{"compound": "NdDySc2O6", "space_group": "Pmn21, no. 31", "system": "(010) surface", "method": "ML-DFT-r2SCAN", "remark": "4f levels left out", "VBM depth below vacuum [eV]": 5.95}
{"compound": "KVO3", "space_group": "P-1", "system": "(010) surface", "method": "ML-DFT-r2SCAN", "VBM depth below vacuum [eV]": 5.77}
{"compound": "silver nickelate", "space_group": "C2/m, no. 12", "system": "(112) surface", "method": "ML-DFT-r2SCAN", "VBM depth below vacuum [eV]": 5.22}
{"compound": "chloryl fluoride", "space_group": "P212121, no. 19", "system": "(101) surface", "method": "ML-DFT-r2SCAN", "VBM depth below vacuum [eV]": 8.79}
{"compound": "NiW2S7", "space_group": "P-1, no. 2", "system": "(001) surface", "method": "ML-r2SCAN+U+rVV10", "VBM depth below vacuum [eV]": 5.58}
{"compound": "Cu(AsO3)2", "space_group": "Pmc21, no. 26", "system": "(010) surface", "method": "ML-r2SCAN+U+rVV10", "VBM depth below vacuum [eV]": 8.52}
{"compound": "LiScI2", "space_group": "I-42d, no. 122", "system": "(103) surface", "method": "ML-r2SCAN+rVV10", "VBM depth below vacuum [eV]": 3.79}
{"compound": "SrBeSiSe4", "space_group": "Ama2, no. 40", "system": "(110) surface", "method": "ML-DFT-r2SCAN", "VBM depth below vacuum [eV]": 6.15}